ML-r2SCAN+rVV10 predicts that melt-quenched amorphous HfBaZrON (15.8 at.% Hf, 12.6 at.% Ba, 12.1 at.% Zr, 41.7 at.% O and 17.9 at.% N) (remark: a learned potential made the glass) has a Young's modulus of 89 GPa.
ML-DFT (r2SCAN) gives rhombohedral VO(AsO4) in R3m a mean electron mass of 5 m_e.
ML-DFT (r2SCAN) gives the (1 0 0) facet of monoclinic Ga5O2(AsO3)(AsO4) in P21 an ionization energy of 5.8 eV.
ML-DFT (r2SCAN) gives tetragonal Ca2Pd3Cu in P4mm a bulk modulus of 84 GPa.
ML-r2SCAN+rVV10 predicts that tetragonal KIn3As2Se2 in I-4m2 has a hole mass of 0.6 m_e.
ML-r2SCAN, quasi-harmonic to first order predicts that tetragonal TaAs in I41md has a mean linear thermal expansion at 300 K by r2SCAN of 6 10⁻⁶/K.
ML-RPBE gives a (0 1 1)-oriented orthorhombic Nd6MgCu2SnSe13 surface in C222 an adsorption energy of CO by RPBE of -0.5 eV.
ML-r2SCAN+rVV10 predicts that C12H24P2F8Na5NdO21 in R32 has a hole mass of 19 m_e.
ML-DFT (r2SCAN) gives MgEr on InAlP2(001) an interface energy of -1.7 J/m².
ML-DFT-PBEsol predicts that the (010) surface of Cu2PdSnSe4 in P-1 has a surface energy of 0.3 J/m2.
ML-DFT (r2SCAN) gives monoclinic Hf3CN in C2/m a plasma frequency of 3.5 eV.
ML-r2SCAN+rVV10 predicts that CuTaTe4 in P-1 has a plasma frequency of 1.4 eV.
ML-hybrid DFT (HSE06) gives monoclinic K2CeAg2S4 in C2/m a predicted band gap of 1.5 eV.
ML-DFT (r2SCAN) gives monoclinic Li3Ca2PN4 in C2/m a hole mass of 1.3 m_e.
ML-HSE06+SOC predicts that the junction between GaAs and In0.375Ga0.625P on AlAs0.4375P0.5625(001) (remark: this method failed a lab check) has a hole barrier from the first layer into the second of 0.5 eV.
ML-r2SCAN+rVV10 predicts that amorphous Sb20Ge24Se52Te4 (remark: a learned potential made the glass) has a Young's modulus of 21 GPa.
ML-DFT (r2SCAN) predicts that monoclinic AlO(ONa) in C2/m has a bulk modulus of 106 GPa.
ML-r2SCAN with HSE06 band edges predicts that a RuSb contact to Si(110) (remark: this method failed a lab check) has an electron barrier of 0.5 eV.
ML-r2SCAN+rVV10 gives monoclinic PbSb2F8 in C2/m an energy of formation of -2.5 eV/atom.
ML-DFT (r2SCAN) gives the (210) surface of Ta4PtSe6S5 in Pmc21 a work function of 5.5 eV.
ML-hybrid DFT (HSE06) predicts that monoclinic Ag4ZrS4 in C2/m has a predicted band gap of 1.5 eV.
ML-r2SCAN+rVV10 gives triclinic P24H32Cl2Rh8O2Pt in P-1 a hole mass of 5 m_e.
ML-r2SCAN with HSE06 band edges predicts that a v_Hg center in orthorhombic Ag2HgSiSe4 in Pmn21 (remark: further charges may be stable) has a transition level above valence band (0/-1) of 0.1 eV.
ML-r2SCAN+rVV10 predicts that amorphous Sn36Si20Bi44 (remark: a learned potential made the glass) has a Young's modulus of 37 GPa.
ML-DFT (r2SCAN) gives La6IrSn2 in P-62m a phonon-limited resistivity at 300 K of 225 μΩ cm.
ML-r2SCAN+D4 gives a (1 1 -1)-oriented monoclinic CsBa3Mn9SbS15 surface in P21/m an ionization energy of 4.3 eV.
ML-hybrid DFT (HSE06) gives a (01-12)-oriented rhombohedral AcSb5O12 surface in R-3m (from the bulk band edges) an ionization energy of 7.6 eV.
ML-hybrid DFT (HSE06) predicts that a (2 0 -1)-oriented monoclinic Sc2S3 surface in C2/m (from the bulk band edges) has an ionization energy of 6.5 eV.
ML-r2SCAN+rVV10 predicts that a CoAl(110)/In2O3(11−20) (corundum type) stack (remark: this method failed a lab check) has a work of separation of 2.3 J/m².
ML-DFT (r2SCAN) predicts that tetragonal ZrAl3ZnSnRh in P-42m has an energy of formation of -0.5 eV/atom.
ML-hybrid DFT (HSE06) gives cubic DyTm3O6 in Ia-3 an electronic permittivity of 3.6.
ML-DFT (r2SCAN) predicts that tetragonal TiNiAu in P4/nmm (remark: without LO-TO splitting) has a top optical phonon of 272 cm-1.